Estimated by a model fitted to DFT

Compound  Functional  Remark  Interfacial work of separation [J m-2]
LaGa2 (10-11) grown on AlF3 (10-14)  estimated r2SCAN+rVV10  this method failed a lab check: work of separation  0.82
I222 Ag2BaSnS4(100) on Immm Sr2PdO3(001)  estimated r2SCAN+rVV10  -  0.42
F-43m BN(110) on P2/c GdTaO4(001)  estimated r2SCAN+rVV10  -  1.57
CuBSe2 (101) grown on SrTiO3 (100)  estimated r2SCAN+rVV10  -  0.68
Na (110) grown on YI3 (0001)  estimated r2SCAN+rVV10  this method failed a lab check: work of separation  0.18
Al (111) grown on InGaP2 (112) [zincblende (110)]  estimated r2SCAN+rVV10  this method failed a lab check: work of separation  1.02
ScNi2 (110) grown on KI (100)  estimated r2SCAN+rVV10  this method failed a lab check: work of separation  0.66
Im-3m Ta(110) on P4/nmm PrOCl(001)  estimated r2SCAN+rVV10  this method failed a lab check: work of separation  0.73
Sb2Te (0001) grown on YB6 (111)  estimated r2SCAN+rVV10  -  0.54
Ta2Te3 (20-1) grown on Pb3O4 (100)  estimated r2SCAN+rVV10  this method failed a lab check: work of separation  0.35
Pm-3m CoAl(111) on Cmcm TiSi2(010)  estimated r2SCAN+rVV10  -  4.92
CsBr (110) grown on TbNiSb (100)  estimated r2SCAN+rVV10  -  0.64
C2/m TaSb2(10-1) on P6/mmm NbAu2(10-10)  estimated r2SCAN+rVV10  -  2.83
Ag2BaS2 (10-11) grown on MgSiAs2 (001)  estimated r2SCAN+rVV10  -  0.43
Pnma Pd3B(001) on Fm-3m HfC(100)  estimated r2SCAN+rVV10  -  2.54
Ti5Si4 (101) grown on Pt5Se4 (001)  estimated r2SCAN+rVV10  -  2.43
Ni3Ge (110) grown on Co2MnSn (111)  estimated r2SCAN+rVV10  -  4.65
Sr2NI (0001) grown on Ag2BaGeS4 (100)  estimated r2SCAN+rVV10  -  0.64
Im-3m V(110) on Fm-3m Ar(110)  estimated r2SCAN+rVV10  this method failed a lab check: work of separation  0.16
LaPd3 (111) grown on Hf3AlN (001)  estimated r2SCAN+rVV10  -  2.89
V3S (101) grown on tetragonal MoO2 (100)  estimated r2SCAN+rVV10  -  3.02
Co2MnSi (111) grown on NiGe (101)  estimated r2SCAN+rVV10  -  4.03
RuO2 (100) grown on PtGeSe (010)  estimated r2SCAN+rVV10  this method failed a lab check: work of separation  0.56
TiSi (210) grown on PdGa (100)  estimated r2SCAN+rVV10  -  2.51
hexagonal ZnS (0001)A grown on K2O (111)  estimated r2SCAN+rVV10  -  0.36
Ti-terminated Ti2SC (0001) (211 MAX structure) covered by La (111)  estimated r2SCAN+rVV10  this method has passed no lab check, and failed one on pairs that react  2.63
hexagonal Co (10-10) grown on Sc3InN (111)  estimated r2SCAN+rVV10  -  3.8
P4/nmm ZrSiS(001) on Fd-3m TiW(100) [bcc (100)]  estimated r2SCAN+rVV10  -  2.27
Li (110) grown on tetragonal YSi2 (103)  estimated r2SCAN+rVV10  -  1.72
Co2AlSi2 (0001) grown on Ni2Si (001)  estimated r2SCAN+rVV10  -  3.2
I4/mcm Ta5Si3(211) on P21/m PbTi3O7(001)  estimated r2SCAN+rVV10  this method failed a lab check: work of separation  2.09
hexagonal YSi2 (10-11) grown on La2Si2O7 (011)  estimated r2SCAN+rVV10  this method failed a lab check: work of separation  0.85